Values estimated by a neural network for possibly hypothetical materials (not simulated directly).

ML-r2SCAN predicts that Ag3RuF6 (P21/c) has an effective mass (holes) of 10.4 m0. ML-r2SCAN predicts that amorphous Mo42Si36Ti22 oxide (remark: a learned potential made the glass) has a static dielectric constant of 9.5.